Crystal, Symmetry, System, Theory, Remark, Result
Nd3AsIn2, P6_3/mmc, -, ML-DFT-r2SCAN, -, ωp 2.62 eV
Sr3Y2ScAg3Au, P2/m, -, ML-DFT-r2SCAN, -, G-modulus 15.2 GPa
La3Ir2Ga3O12, I4_1/acd, -, ML-DFT-r2SCAN, -, electronic contribution to the dielectric constant from r2SCAN 5.28
cubic RuAl(110) deposited on orthorhombic SnS(100), -, -, ML-r²SCAN+rVV10, this method failed a lab check, work of separation per unit area 1.60 J m-2
Ce2Cu15Al2, R-3m, -, ML-DFT-r2SCAN, -, formation enthalpy -0.16 eV atom⁻¹
Hf0.57Al0.3Zr0.07La0.06OxNy glass (N/(N+O) = 0.41), -, -, ML-DFT-r2SCAN, a learned potential made the glass, static dielectric constant ε0 20.2
Ba5PN5, Pbcm, "Ba migration by the vacancy mechanism, charge: 2, path: the easiest", ML-HSE06 on a learned potential's paths, -, activation energy for migration 0.84 eV
amorphous Zr72Al28 oxide, -, -, ML-r²SCAN+rVV10, a learned potential made the glass, gravimetric density 4.99 g/cm^3
TaNO5, P21/c, -, ML-r²SCAN+U+rVV10, -, static dielectric constant ε0 14.5
CuGa3As2Se2, P-4m2, "F on Se's site, in the growth that favours it most", ML-r²SCAN with HSE06 band edges, further charges may be stable, formation energy for EF in the middle of the band gap 1.73 eV
RhP6N11, C2/m, -, ML-DFT-r2SCAN, -, electronic contribution to the dielectric constant from r2SCAN 5.21
La3Mg6VAg3S13, C2/m, -, ML-evGW0, -, predicted electronic band gap 2.10 eV
amorphous S24Sb24Se21Te31, -, -, ML-r²SCAN with HSE06's shift, a learned potential made the glass; this method failed a lab check, predicted optical band gap (Tauc) 0.89 eV
Al2O3 covered by Bi3Ti, -, -, ML-DFT-r2SCAN, a learned potential made the glass; this method failed a lab check, metal gate effective work function 4.23 eV
(010)-oriented ZrTa2B4 surface, Immm, -, ML-DFT-r2SCAN, -, E_vac − EF 4.14 eV
Hf12Al2Ga4O33, Cc, -, ML-DFT-r2SCAN, -, formation enthalpy -3.38 eV atom⁻¹
Ti0.83Na0.17OxNy glass (N/(N+O) = 0.63), -, -, ML-r²SCAN with HSE06's shift, a learned potential made the glass; this method failed a lab check, predicted optical band gap (Tauc) 2.82 eV
TiN(001) on Al2O3(100) (β-gallia structure), -, -, ML-r²SCAN+rVV10, this method failed a lab check, interface separation energy 0.52 J m-2
Ba12TaV7O32, P1, -, ML-DFT-r2SCAN, -, G-modulus 29.3 GPa
CrP16H26C8, P2, -, ML-r²SCAN+rVV10, -, CBM effective mass 6.5 mₑ
amorphous Zr47Si31Ta22 oxide, -, -, ML-r²SCAN+rVV10, a learned potential made the glass, energy of formation -3.27 eV atom⁻¹
BaAu4Zn6, P-6m2, (10-11) surface, ML-DFT-r2SCAN, -, E_surf 0.85 J m-2
Ti2In5/InP(001), -, -, ML-DFT-r2SCAN, -, interfacial energy per unit area (γ_int) 0.58 J m-2
HfSiO4 covered by crystalline W3HfN4, -, -, ML-DFT-r2SCAN, a learned potential made the glass; this method failed a lab check, metal gate effective work function 4.80 eV
(1-20)-oriented AgAl2F7 surface, P-1, from the bulk band edges, ML-DFT-HSE06, -, ionization energy 8.98 eV
(111)-oriented Rb2Te surface, Fm-3m, -, ML-r²SCAN+rVV10, -, ionization energy 3.44 eV
(001)-oriented Ga3AlSe6 surface, P2/m, -, an ML model of the study of adsorption in HSE06+D4 (starting from r²SCAN+rVV10's structures), -, ΔE_S* (HSE06+D4) 1.11 eV
Sr2LaSc9Ti3O12, P-3c1, -, ML-DFT-r2SCAN, -, formation enthalpy -2.78 eV atom⁻¹
tetragonal Ca4As2O(001)/monoclinic SnNb2O6(001) stack, -, -, ML-r²SCAN+rVV10 with HSE06 band edges, -, barrier height for holes going from Ca4As2O to SnNb2O6 1.83 eV
InGeAsO6, P-31c, -, ML-DFT-HSE06, -, predicted electronic band gap 3.90 eV
CuZn2GaTe4, I-4, K_{i}, "an ML model of the study of a defect (r²SCAN, against HSE06's band edges)", further charges may be stable, E_f(defect) at EF = (EV + EC)/2 for the most favorable chemical potentials 2.80 eV
Ge3AlAs3, Pnma, -, ML-DFT-r2SCAN, -, direction-averaged phonon thermal conductivity of the isotopically pure crystal at 300 K from the Boltzmann transport equation with r2SCAN 13.6 W/(m K)